GaZn2PN4 in Pmn2_1, No. 31 / ML-r2SCAN meta-GGA / below-gap reflectance: 0.148
Sr3Zr2PuO9 in C2/m / ML-r2SCAN+U shifted to the HSE06 gap / long-wavelength birefringence: 0.0238
N18H54B2P2Si4 in P-1, No. 2 / ML-r2SCAN + spin-orbit coupling / valence-band spin-splitting coefficient α: 0.0000 eV Å
AuNi3Ga6 intermetallic in R3m, No. 160 / ML-r2SCAN meta-GGA / imaginary part of the interband dielectric function at 0.5 eV: 55